Estimated by a model fitted to DFT

With estimated r²SCAN+rVV10, we obtain for Na(110) on VN(100) a work of separation of 0.7 J/m².
Calculations on Pm-3m HoRh(100) on Pm-3m TbMg(100) with estimated r²SCAN+rVV10 yield a work of separation of 3.3 J/m².
Calculations on Im-3m W(111) on R-3m B6O(10-11) with estimated r²SCAN+rVV10 (remark: this method failed a lab check: work of separation) yield a work of separation of 3.6 J/m².
Calculations on YP(100) on GeS(100) with estimated r²SCAN+rVV10 (remark: this method failed a lab check: work of separation) yield a work of separation of 0.6 J/m².